A fitted model's guesses for real and hypothetical materials:

According to ML-r2SCAN+rVV10, a Ba3Te2Se(0001) slab in P-3m1 has an estimated forbidden gap width at the crystal surface of 1.4 eV. According to ML-r2SCAN meta-GGA, a Sb4O7(100) slab in P-1 has an estimated forbidden gap width at the crystal surface of 2.9 eV. According to ML-r2SCAN+rVV10, a C11Cl18CdO10(101) slab in P-1 has an estimated forbidden gap width at the crystal surface of 4.1 eV. According to ML-r2SCAN meta-GGA, a CaMg3Ge6O16(221) slab in Pm-3 has an estimated forbidden gap width at the crystal surface of 2.5 eV. According to ML-r2SCAN+rVV10, a C5H10N7LiO2(011) slab in P-1 has an estimated forbidden gap width at the crystal surface of 5.2 eV. According to ML-r2SCAN meta-GGA, a Zn2SnO2S2(001) slab in C2/m has an estimated forbidden gap width at the crystal surface of 1.6 eV. At the ML-r2SCAN+rVV10 level, a Mg2Sn2Sb3P(100) slab in C2 shows an estimated forbidden gap width at the crystal surface of 0.6 eV. At the ML-r2SCAN meta-GGA level, a Gd3Bi5O12(100) slab in I-43m shows an estimated forbidden gap width at the crystal surface of 2.9 eV. At the ML-r2SCAN meta-GGA level, an IrAsS(110) slab in P213 shows an estimated forbidden gap width at the crystal surface of 0.2 eV. At the ML-r2SCAN meta-GGA level, a Sr3SiO5(10-14) slab in R-3m shows an estimated forbidden gap width at the crystal surface of 2.5 eV. At the ML-r2SCAN+rVV10 level, a C8H24Cl4N2Ge(100) slab in Cmc21 shows an estimated forbidden gap width at the crystal surface of 4.0 eV. According to ML-r2SCAN meta-GGA, a RbNaAg2S2(510) slab in C2/c has an estimated forbidden gap width at the crystal surface of 1.8 eV. According to ML-r2SCAN meta-GGA, a CaZnSi2S6(100) slab in C2/m has an estimated forbidden gap width at the crystal surface of 2.7 eV. At the ML-r2SCAN+U+rVV10 level, a KMn3Tl3VCl13(102) slab in P1 shows an estimated forbidden gap width at the crystal surface of 0.8 eV. At the ML-r2SCAN meta-GGA level, the (111) surface of Ag3Ge3P2S8 in Cm shows an estimated forbidden gap width at the crystal surface of 1.2 eV. According to ML-r2SCAN meta-GGA, a K4Ti3Se14(10-1) slab in C2/c has an estimated forbidden gap width at the crystal surface of 1.1 eV.